Neural-network predictions (not first-principles results).

[ML-r2SCAN+rVV10] glassy Hf23.7Nb6.3Ca3.3O66.6 (remark: a learned potential made the glass): elastic modulus = 127 GPa
[ML-r2SCAN+rVV10] glassy Ta24.8Hf2.9Ti1.5O70.8 (remark: a learned potential made the glass): elastic modulus = 96 GPa
[ML-r2SCAN+rVV10] glassy germanium-antimony-tellurium (19 at.% Ge, 26 at.% Sb and 55 at.% Te) (remark: a learned potential made the glass): elastic modulus = 23.0 GPa
[ML-r2SCAN+rVV10] glassy hafnium-carbon-nitrogen (8 at.% Hf, 78 at.% C and 14 at.% N, ρ = 2.652 g/cm³) (remark: a learned potential made the glass): elastic modulus = 343 GPa
[ML-r2SCAN+rVV10] amorphous Bi59Ga19Ta13Co9 oxide (remark: a learned potential made the glass): elastic modulus = 57 GPa
[ML-r2SCAN+rVV10] amorphous As17Hf32Se36Te15 (remark: a learned potential made the glass): elastic modulus = 44.3 GPa
[ML-r2SCAN+rVV10] amorphous Sn81Zn10As9 oxide (remark: a learned potential made the glass): elastic modulus = 119 GPa
[ML-r2SCAN+rVV10] glassy lutetium-germanium-sulfur (15 at.% Lu, 17 at.% Ge and 68 at.% S) (remark: a learned potential made the glass): elastic modulus = 24.5 GPa
[ML-r2SCAN+rVV10] amorphous As27Ba30S22Se21 (remark: a learned potential made the glass): elastic modulus = 27.4 GPa
[ML-r2SCAN+rVV10] glassy silver-tellurium-selenium (16 at.% Ag, 48 at.% Te and 36 at.% Se) (remark: a learned potential made the glass): elastic modulus = 25.5 GPa
[ML-r2SCAN+rVV10] glassy Hf20.1Si10.7Ba3.8O65.4 (remark: a learned potential made the glass): elastic modulus = 97 GPa
[ML-r2SCAN+rVV10] amorphous Al44Zn21Te35 (remark: a learned potential made the glass): elastic modulus = 52.1 GPa
[ML-r2SCAN+rVV10] glassy Al23Ca21.2O55.8 (remark: a learned potential made the glass): elastic modulus = 93 GPa
[ML-r2SCAN+rVV10] amorphous Sb12As7Te37S44 (remark: a learned potential made the glass): elastic modulus = 18.1 GPa
[ML-r2SCAN+rVV10] glassy Te26.4Y5.2Al3.1O65.3 (remark: a learned potential made the glass): elastic modulus = 49.9 GPa
[ML-r2SCAN+rVV10] glassy germanium-arsenic-selenium (19 at.% Ge, 27 at.% As and 54 at.% Se) (remark: a learned potential made the glass): elastic modulus = 17.6 GPa
[ML-r2SCAN+rVV10] glassy yttrium-tellurium (15 at.% Y and 85 at.% Te) (remark: a learned potential made the glass): elastic modulus = 22.4 GPa
[ML-r2SCAN+rVV10] glassy Zn34.8Ge8.6In1.8O54.8 (remark: a learned potential made the glass): elastic modulus = 86 GPa
[ML-r2SCAN+rVV10] glassy SiC0.887 (ρ = 2.572 g/cm³) (remark: a learned potential made the glass): elastic modulus = 233 GPa
[ML-r2SCAN+rVV10] amorphous Zr0.47Hf0.33Ba0.2O1.8 (remark: a learned potential made the glass): elastic modulus = 104 GPa
[ML-r2SCAN] amorphous Fe82B14Ti4 (remark: a learned potential made the glass; the modulus is about 15% above a fully relaxed glass's): elastic modulus = 158 GPa
[ML-r2SCAN+rVV10] glassy Al18.3Si13.4B5.6O62.7 (remark: a learned potential made the glass): elastic modulus = 85 GPa
[ML-r2SCAN+rVV10] amorphous Sn38S32Zn18Ga12 oxide (remark: a learned potential made the glass): elastic modulus = 76 GPa
[ML-r2SCAN+rVV10] glassy Al22.7Mg17.8B4O51.1N4.4 (remark: a learned potential made the glass): elastic modulus = 131 GPa
[ML-r2SCAN+rVV10] glassy Ta15.7Ge6.3Ti5.1Nb3O69.8 (remark: a learned potential made the glass): elastic modulus = 84 GPa
[ML-r2SCAN+rVV10] glassy Nb20.9Al10.8O68.4 (remark: a learned potential made the glass): elastic modulus = 83 GPa
[ML-r2SCAN+rVV10] amorphous Ti32Pb29Nb20Co19 oxide (remark: a learned potential made the glass): elastic modulus = 63 GPa
[ML-r2SCAN] melt-quenched amorphous cobalt-hafnium-tungsten (75 at.% Co, 19 at.% Hf and 6 at.% W) (remark: a learned potential made the glass; the modulus is about 15% above a fully relaxed glass's): elastic modulus = 150 GPa
[ML-r2SCAN+rVV10] glassy Ti20.7Bi11.4W2.4O65.6 (remark: a learned potential made the glass): elastic modulus = 84 GPa
[ML-r2SCAN+rVV10] glassy Ge23.9Zr6.1Bi2Ti1.7O66.3 (remark: a learned potential made the glass): elastic modulus = 58 GPa
[ML-r2SCAN+rVV10] glassy Hf3Si2 (ρ = 2.406 g/cm³) (remark: a learned potential made the glass): elastic modulus = 156 GPa
[ML-r2SCAN] amorphous Co80B13Cr7 (remark: a learned potential made the glass; the modulus is about 15% above a fully relaxed glass's): elastic modulus = 164 GPa